crystal & symmetry & system & method & electron effective mass [electron masses] \\
\hline
C$_{13}$H$_9$V$_3$O & Cc & - & ML-r2SCAN+rVV10 & 7.3 \\
Li$_4$MgPoO$_6$ & C2 & - & ML-r2SCAN & 0.73 \\
Rb$_3$Cd$_2$I$_7$ & I4/mmm & - & ML-r2SCAN+U+rVV10 & 0.32 \\
B12H10InIN2 & P-1 & - & ML-r2SCAN+rVV10 & 3.4 \\
Y$_2$InFe$_5$Ge$_4$O$_{20}$ & P$\bar{1}$ & - & ML-r2SCAN+U & 17.4 \\
trifluoroarsine & Pnma & - & ML-r2SCAN+rVV10 & 1.65 \\
zirconyl oxalate & Cccm & - & ML-r2SCAN+rVV10 & 1.42 \\
AuAsS & Pca2$_1$ & - & ML-r2SCAN+rVV10 & 0.34 \\
Na2CaPa2CdFe2O12 & P21 & - & ML-r2SCAN+U & 1.88 \\
ZrI$_2$Cl$_2$ & P2/c & - & ML-r2SCAN+rVV10 & 3.9 \\
LiCeOSe & P4/nmm & - & ML-r2SCAN & 4.1 \\
In3Fe2Bi3Se6S6 & P1 & - & ML-r2SCAN & 5.5 \\
Zn2VTaO7 & R3, rhombohedral & - & ML-HSE06 with spin-orbit coupling where it matters, over all directions & 2.8 \\
K$_4$Ca$_2$SnGeTe$_8$ & R3m & - & ML-r2SCAN+rVV10 & 0.29 \\
RbTlCdF4 & I4mm & - & ML-r2SCAN & 0.76 \\
FrAgH$_2$ & R$\bar{3}$m & - & ML-r2SCAN+rVV10 & 0.49 \\
FrBaSr$_2$S$_4$ & P1 & - & ML-r2SCAN+rVV10 & 1.61 \\
AgPdF$_4$ & P2$_1$/c & - & ML-r2SCAN & 2.29 \\
Cs2PbBrCl3 & I4mm & - & ML-r2SCAN+rVV10 & 0.42 \\
AgKP$_2$Se$_6$ & C2 & - & ML-r2SCAN+rVV10 & 0.80 \\
K2HgUI6 & R3 & - & ML-r2SCAN+U+rVV10 & 15.3 \\
PdAu$_2$F$_8$ & P2$_1$/c & - & ML-r2SCAN & 3.7 \\
Li$_5$Cu$_4$MnO$_{10}$ & P$\bar{1}$ & - & ML-r2SCAN+U & 2.72 \\
Ba$_4$Co$_3$AmO$_{12}$ & R$\bar{3}$m & - & ML-r2SCAN+U & 20.5 \\
MgSc$_2$Te$_4$ & C2/m & carriers: both & ML-HSE06 without spin-orbit coupling, over all directions & 0.51 \\
CsInSnCl$_6$ & P312 & - & ML-r2SCAN+rVV10 & 1.23 \\
Fr$_3$LaF$_6$ & C2/m & - & ML-r2SCAN & 0.46 \\
magnesium thioindate & P$\bar{1}$ & - & ML-r2SCAN+rVV10 & 0.254 \\
C12H24Te4 & P21 & - & ML-r2SCAN+rVV10 & 1.39 \\
BaY4S7 & Cm & - & ML-r2SCAN & 0.63 \\
In2HfI6 & P21/c & - & ML-r2SCAN+rVV10 & 1.45 \\
Cu$_3$AgS$_2$ & I$\bar{4}$ & - & ML-r2SCAN & 0.273 \\